Neural-network predictions for real and hypothetical materials (not first-principles results).

At the ML-HSE06 hybrid DFT level, hexagonal BaSb₂B₂O₇ (P6₃/mmc, no. 194) shows a high-frequency dielectric constant of 3.59. At the ML-r2SCAN meta-GGA level, orthorhombic Mg₃AsI₃ (Cmc2₁, no. 36) shows an electronic part of the relative permittivity at the r²SCAN level of 4.24.